Learned estimates of DFT results for possibly hypothetical materials (not simulated directly).

Crystal	Symmetry	Theory	Modulus of rigidity (G) [GPa]
tetragonal Be2BPN4	#121	ML-r2SCAN	235
rhombohedral GaAuO2	#166	ML-r2SCAN	60
Sc6IrPd5	Cmmm	ML-r2SCAN	41
RuRhPd	P-6m2	ML-r2SCAN	114